These calculated values have been blurred a little, so none is exact

1. α-Al2O3 [R-3c], Ti at a site normally held by Al directly beside Ge occupying one Al site: approximate HSE06 (-1/-2) level measured from the valence band maximum 6.85 eV
2. o-HfO2 [Pca21], single O vacancy with N at a site normally held by O as its nearest neighbour: approximate HSE06 (remark: N_O–v_O(+6) may not be converged; N_O–v_O(+5) may not be converged; a level of N_O–v_O may be missing) ε(+6/+5) above the valence band maximum 0.46 eV